{"compound": "monoclinic C1 Cs2 N2", "space_group": "C2/m, no. 12", "method": "ML-r²SCAN", "ZPE [meV per atom]": 68.2}